Calculated results with some random noise added

{"formula": "monoclinic HfO2", "case": "W occupying one Hf site next to an interstitial O atom", "xc": "approximate HSE06", "remark": "W_Hf–O_i(+2) is lower with its parts further apart", "+3/+2 level, VBM-referenced [eV]": 0.3}
{"formula": "diamond cubic Si", "sg": "Fd-3m", "case": "Se occupying one Si site immediately neighbouring Sb on the Si sublattice", "xc": "approximate HSE06", "association energy for Sb_Si(+1) + Se_Si(0) + e⁻ → Sb_Si–Se_Si(0) [eV]": 0.46}
{"formula": "4H-SiC", "case": "B_Si-V_C complex", "xc": "approximate HSE06", "neutral binding energy [eV]": 2.82}